Within ML-r²SCAN+U, RbKTa2O6 (R3m) is found to have an electron effective mass of 0.61 m_0.

Mg3P2O8 (011) [P2_1/c] on top of ZnF2 (101) [P4_2/mnm] was studied in ML-r²SCAN+rVV10 with HSE06 band edges, where its band offset VBM(Mg3P2O8) − VBM(ZnF2) equals 1.07 eV.